Fm-3m Pt(100) on Pnma CuSbS2(001)
functional: ML-r2SCAN+rVV10 with HSE06 band edges
remark: this method failed a lab check
hole barrier: 0.86 eV

monoclinic Na4AgAl3 [Pm]
functional: ML-DFT-r2SCAN
resistivity times mean free path along best axis: 17.5 ×10⁻¹⁶ Ω m²

tetragonal Ca2Rh4NiSb3 [P-4m2]
functional: ML-DFT-r2SCAN
permittivity at 633 nm (ε1): -4.2

trigonal Sr3Mn3V4SnO14 [P-3m1]
functional: ML-r2SCAN+U
estimated least direct gap slope with log volume: 1.91 eV

orthorhombic CaCu2Ga [Pmmn]
functional: ML-DFT-r2SCAN
least unscreened plasma energy over polarisations: 2.40 eV

Pt6AgB3 [Cm]
functional: ML-DFT-r2SCAN
density: 15.9 g/cm³

C10H6F4Hg2Rb2Te [P-1]
functional: ML-r2SCAN+rVV10 shifted to the HSE06 gap
refractive index at long wavelengths: 1.93

tetragonal Y4ZrIr5 [P4/mmm]
functional: ML-DFT-r2SCAN
universal anisotropy index: 0.31